Estimated by a model fitted to DFT

HfO2 (space group Pca21), substitutional Re on the Hf sublattice next to a H_i interstitial by surrogate HSE06 (remark: shallow levels aren't counted) -> E_C − ε(-1/-2) 1.36 eV